In place of calculations or measurements, all entries below give a machine-learned model's estimate of what the named method would yield. Some random noise has been added.

Based on estimated r2SCAN, the relaxed work of separation (cost per unit area of detaching the film, with the impurity on the more favourable face) for SiO2(101) (α-cristobalite structure) covered first with Al at a dose of 4.9e14 cm^-2 and then with Au(001) (remark: not checked against measurements) is estimated at 0.1 J/m2.
The estimated r2SCAN functional places the relaxed separation work (lower of the values for leaving the impurity on the film or on the substrate) for the interface between Ga(010) and WSi2(101) (molybdenum disilicide structure) containing S at 1.12 monolayer coverage (remark: not checked against measurements) at about 0.66 J/m2.
The estimated r2SCAN+rVV10 result for the relaxed work of separation (impurity left on the energetically preferred surface) of tetragonal zirconia-type HfO2(101) coated with Rh(001), with S at 0.60 monolayer coverage at the boundary (remark: this method failed a lab check: a work of adhesion's change between two substrates) is about 0.61 J/m2.
Based on estimated r2SCAN+rVV10, the relaxed work of separation for the Cr(110)/TiSi-ended Mn5Si3-type Ti5Si3(10-11) junction incorporating N at a coverage of 0.45 ML (remark: this method has passed no lab check, and failed one on pairs that react) is estimated at 2.9 J/m2.
Note that the estimated r2SCAN relaxed film-substrate work of separation for the interface between Cu(111) and tugarinovite-type MoO2(010) containing 1.4e15 atoms/cm² of O (remark: not checked against measurements) is about 1.61 J/m².
The entry for Fe2P-type Pd2Si(0001) covered first with C at a dose of 6.5e14 cm^-2 and then with Ir(111) (remark: this method has passed no lab check, and failed one on pairs that react) records the estimated r2SCAN+rVV10 relaxed film-substrate work of separation as about 2.6 J/m².
We consider Pt(111)/IrO2(110) (rutile structure) with 12.5 C atoms per square nanometre between film and substrate (remark: this method has passed no lab check, and failed one on pairs that react), for which the estimated r2SCAN+rVV10 work of separation (relaxed, with the impurity staying on whichever surface gives the lower energy) is 2.6 J/m².
Property: interfacial work of separation (both surfaces relaxed, impurity retained by the one that binds it more strongly); system: an interface holding Mg at an areal density of 11.9 nm^-2 between Bi(0001) and MnP-type NiGe(011) (remark: not checked against measurements); estimated r2SCAN value: about 0.98 J/m2.
At the estimated r2SCAN level, the relaxed separation work (lower of the values for leaving the impurity on the film or on the substrate) for the interface between Mg(0001) and rock salt-type TiC(001) containing Cl at 5.8 atoms per nm² (remark: not checked against measurements) is 0.75 J/m2.
Using estimated r2SCAN+rVV10, we find that the work of separation (relaxed, with the impurity staying on whichever surface gives the lower energy) for fluorite-type CoSi2(111) coated with Bi(0001), with 1.14 ML of B at the boundary (remark: this method has passed no lab check, and failed one on pairs that react) is about 0.9 J/m2.
